According to ML-r2SCAN meta-GGA, glassy Ta$_{0.51}$Si$_{0.32}$Mg$_{0.13}$Ti$_{0.04}$O$_{x}$ (remark: a learned potential made the glass) has a formation energy of -2.9 eV/atom. According to ML-r2SCAN+rVV10, glassy Te$_{0.8}$P$_{0.14}$Ge$_{0.06}$ (remark: a learned potential made the glass) has a density of 5.4 g/cm³.